Q: What does ML-HSE06 hybrid DFT give for orthorhombic F₆Rb₂Ti (#28)?
A: The estimated smallest direct gap is 6.99 eV.

Task: estimate the ML-r²SCAN+rVV10 result for tetragonal BiCa₂FSe₃ (#123).
Answer: estimated smallest direct gap 0.51 eV